Calculated results with some random noise added

According to approximate HSE06, the complex formed by Si substituting for Hf and Si substituting for Hf in ferroelectric orthorhombic HfO2 has a binding energy of the complex ((Si_Hf-Si_Hf)^{0} formed from Si_Hf^{0} + Si_Hf^{0}, positive if bound) of 0.8 eV.

At the approximate HSE06 level, the complex formed by La substituting for Al and F substituting for O in alpha-Al2O3 in R-3c shows a binding energy of the complex ((F_O-La_Al)^{2+} formed from F_O^{+} + La_Al^{+}, positive if bound) of 0.11 eV.